Estimates, from a fitted model

# ML-estimated formation enthalpy [eV/atom]
K₃Ga₂Cl₉ | -1.82
Sr0.6Mg0.4O | -3.06
InMo₃ (Pm3̄n, #223) | 0.04
Ag₃As | 0.03
CeMo₂ | 0.00
Ca₃Te₃SO₁₂ | -2.13
Rb0.5Fe0.8Mn0.2O2 | -1.80
KCu₂P₂H₃Cl₂O₈ | -1.70
Cs₂TeI₄.₉F₁.₁ | -1.15
YSn (Fm3̄m, #225) | -0.87
Rb₂NaPrCl₆ | -2.43
Co0.85Rh0.15As2.92 | -0.28
Ga₅Ge₃ | -0.03
Cr₅In₃ | 0.09
ScNb3 | -0.04
SrC₂(BO₄)₂ | -2.35